- amorphous (GeO2)0.864(Al2O3)0.08(Ta2O5)0.057: an ML model of a learned potential volumetric mass density 3.57 g/cm3